Calculated results with some random noise added

According to approximate r2SCAN, the 0 state of interstitial S atoms in SiO2 [P3221] (α-quartz) has an energy barrier for diffusion (excluding formation) (along [0 0 1]) of 0.66 eV.